Estimates, from a fitted model

Columns: ML-estimated atomic volume [Å^3]; ML-estimated enthalpy of formation [eV/atom]
Cs2UNi3S6: 24 -1.14
PuNi₂P₂: 14.2 -0.95
MgAm₂Cl₆O₁₉: 14.7 -0.86
UAlO₃F₆: 14.4 -3.13
ThPo: 30 -1.06
UIO₂: 22 -2.79
UH₅CNF₅: 10.1 -1.85
Cu₃NpMg₂S₂: 17.2 -0.77
U₂Se₂As₂O₁₇: 15.4 -1.79
U₂FeSi₆: 16.3 -0.47
UNi: 17.6 -0.20
BaNa4U3O12: 14.8 -3.01
Na₃PuH₈O₉: 10.0 -1.57
PuH₆Cl₂O₁₀: 11.3 -1.06
Cs₂ThF₆: 20 -3.82
KNpSrS₃ (Cmcm): 27 -2.05
BaNpH₂PS₇: 22 -1.08
RbNpB₅O₁₁F: 12.6 -2.79
LiUHSe₂O₈: 14.0 -1.81
SrTh₂S₅: 24 -2.34
KPuH2S2O9: 12.6 -2.03
Ce₂U₂SiBr₂O₁₀: 16.5 -3.26
Sr₀.₅₈Ba₀.₄₂UTiO₆: 14.2 -3.39
ThBi1.95Sb0.05O5: 15.9 -2.30